Machine-learning estimates, not calculations

orthorhombic BaI2 (100)/orthorhombic Ta3I7 (001) junction / ML-estimated r2SCAN+rVV10 / work of separation 0.27 J/m²
tetragonal Sm2O2Te (101)/rhombohedral Th3N4 (0001) junction / ML-estimated r2SCAN+rVV10 / work of separation 1.16 J/m²
tetragonal TiAl3 (001)/hexagonal VP (10-10) junction / ML-estimated r2SCAN+rVV10 / work of separation 3.33 J/m²
Fe (110)/HfSi2 (101) (C49 structure) interface / ML-estimated r2SCAN+rVV10 (remark: this method has passed no lab check, and failed one on pairs that react) / work of separation 4.37 J/m²
Pnma NiGe(101) on P-3m1 CaI2(0001) / ML-estimated r2SCAN+rVV10 (remark: this method failed a lab check: work of separation) / work of separation 0.25 J/m²
orthorhombic AuSn4 (001)/body-centered cubic Na (110) junction / ML-estimated r2SCAN+rVV10 / work of separation 1.14 J/m²
face-centered cubic Al (111)/tetragonal Nb4O5 (100) junction / ML-estimated r2SCAN+rVV10 / work of separation 2.75 J/m²
orthorhombic BaMgF4 (010)/orthorhombic KAuO2 (010) junction / ML-estimated r2SCAN+rVV10 / work of separation 0.34 J/m²
cubic CoSi2 (110)/cubic LiBr (100) junction / ML-estimated r2SCAN+rVV10 (remark: this method failed a lab check: work of separation) / work of separation 0.33 J/m²
Pm-3n Nb3Sn(110) on R-3m Ca2PI(10-14) / ML-estimated r2SCAN+rVV10 (remark: this method failed a lab check: work of separation) / work of separation 1.53 J/m²
Pm-3m PaIr3(110) on I-42d AgInS2(110) / ML-estimated r2SCAN+rVV10 (remark: this method failed a lab check: work of separation) / work of separation 2.53 J/m²
hexagonal Mg (10-11)/trigonal La2O2Se (01-11) junction / ML-estimated r2SCAN+rVV10 (remark: this method failed a lab check: work of separation) / work of separation 0.7 J/m²